- ScRe2/Ga2AsP(110) metal-semiconductor junction: ML-r²SCAN γ_int 0.3 J m⁻²
- ScIn3/AlGaN2(10-10) metal-semiconductor junction: ML-r²SCAN γ_int 0.4 J m⁻²